{"compound": "amorphous Ta0.9La0.1O2.4 on top of GaSb", "method": "ML-r2SCAN with hybrid band edges", "remark": "a learned potential made the glass; this method failed a lab check", "electron barrier height [eV]": 1.39}
{"compound": "amorphous Si0.8Y0.2O1.9 on top of 3C-SiC", "method": "ML-r2SCAN with hybrid band edges", "remark": "a learned potential made the glass; this method failed a lab check", "electron barrier height [eV]": 3.42}
{"compound": "amorphous ScTaO4 on top of InP", "method": "ML-r2SCAN with hybrid band edges", "remark": "a learned potential made the glass; this method failed a lab check", "electron barrier height [eV]": 2.25}
{"compound": "amorphous Sc0.6Al0.4O1.5 on top of 4H-SiC", "method": "ML-r2SCAN with hybrid band edges", "remark": "a learned potential made the glass; this method failed a lab check", "electron barrier height [eV]": 0.96}
{"compound": "amorphous Al0.8Si0.2O1.6 on top of WS2 monolayer", "method": "ML-r2SCAN with hybrid band edges", "remark": "a learned potential made the glass; this method failed a lab check", "electron barrier height [eV]": 1.89}
{"compound": "amorphous Zn0.8Al0.2O1.1 on top of Si3Ge", "method": "ML-r2SCAN with hybrid band edges", "remark": "a learned potential made the glass; this method failed a lab check", "electron barrier height [eV]": -0.23}
{"compound": "amorphous Dy0.9Si0.1O1.55 on top of GaN", "method": "ML-r2SCAN with hybrid band edges", "remark": "a learned potential made the glass; this method failed a lab check; 4f levels left out", "electron barrier height [eV]": 1.62}
{"compound": "amorphous In0.8Mg0.2O1.4 on top of GaN", "method": "ML-r2SCAN with hybrid band edges", "remark": "a learned potential made the glass; this method failed a lab check", "electron barrier height [eV]": -1.44}
{"compound": "amorphous Nb0.8La0.2O2.3 on GaN", "method": "ML-r2SCAN with hybrid band edges", "remark": "a learned potential made the glass; this method failed a lab check", "electron barrier height [eV]": 1.04}
{"compound": "amorphous SnO2 on top of 3C-SiC", "method": "ML-r2SCAN with hybrid band edges", "remark": "a learned potential made the glass; this method failed a lab check", "electron barrier height [eV]": -1.42}
{"compound": "amorphous Ti0.9Ta0.1O1.76N0.2 on monolayer MoSe2", "method": "ML-r2SCAN with hybrid band edges", "remark": "a learned potential made the glass; this method failed a lab check", "electron barrier height [eV]": -0.01}
{"compound": "amorphous Tb0.9Ga0.1O1.5 on top of MoS2 monolayer", "method": "ML-r2SCAN with hybrid band edges", "remark": "a learned potential made the glass; this method failed a lab check; 4f levels left out", "electron barrier height [eV]": 3.19}
{"compound": "amorphous Ga2Ba2O5 on top of 4H-SiC", "method": "ML-r2SCAN with hybrid band edges", "remark": "a learned potential made the glass; this method failed a lab check", "electron barrier height [eV]": -0.02}
{"compound": "amorphous Tm1O1.09N0.27 on monolayer MoSe2", "method": "ML-r2SCAN with hybrid band edges", "remark": "a learned potential made the glass; this method failed a lab check; 4f levels left out", "electron barrier height [eV]": 2.55}
{"compound": "amorphous Sc0.9Ca0.1O1.45 on monolayer MoTe2", "method": "ML-r2SCAN with hybrid band edges", "remark": "a learned potential made the glass; this method failed a lab check", "electron barrier height [eV]": 2.50}
{"compound": "amorphous Ta0.8Si0.2O1.6 on 4H-SiC", "method": "ML-r2SCAN with hybrid band edges", "remark": "a learned potential made the glass; this method failed a lab check", "electron barrier height [eV]": 0.42}
{"compound": "amorphous Nd0.6Al0.4O1.5 on monolayer MoS2", "method": "ML-r2SCAN with hybrid band edges", "remark": "a learned potential made the glass; this method failed a lab check; 4f levels left out", "electron barrier height [eV]": 3.41}
{"compound": "amorphous Hf0.3Zr0.7O2 on top of Si", "method": "ML-r2SCAN with hybrid band edges", "remark": "a learned potential made the glass; this method failed a lab check", "electron barrier height [eV]": 1.17}
{"compound": "amorphous LuPrSe3 on top of 4H-SiC", "method": "ML-r2SCAN with hybrid band edges", "remark": "a learned potential made the glass; this method failed a lab check; 4f levels left out", "electron barrier height [eV]": -0.03}
{"compound": "amorphous Sb0.9Er0.1O2.4 on top of GaN", "method": "ML-r2SCAN with hybrid band edges", "remark": "a learned potential made the glass; this method failed a lab check; 4f levels left out", "electron barrier height [eV]": -0.45}
{"compound": "amorphous Sc0.7Zr0.3O1.65 on top of 4H-SiC", "method": "ML-r2SCAN with hybrid band edges", "remark": "a learned potential made the glass; this method failed a lab check", "electron barrier height [eV]": 0.48}
{"compound": "amorphous Sn0.9Ta0.1O2.05 on top of GaSb", "method": "ML-r2SCAN with hybrid band edges", "remark": "a learned potential made the glass; this method failed a lab check", "electron barrier height [eV]": -0.66}
{"compound": "amorphous Al2Sr2O5 on top of WSe2 monolayer", "method": "ML-r2SCAN with hybrid band edges", "remark": "a learned potential made the glass; this method failed a lab check", "electron barrier height [eV]": 2.76}
{"compound": "amorphous Si0.1Hf0.9O2 on top of GaN", "method": "ML-r2SCAN with hybrid band edges", "remark": "a learned potential made the glass; this method failed a lab check", "electron barrier height [eV]": 2.10}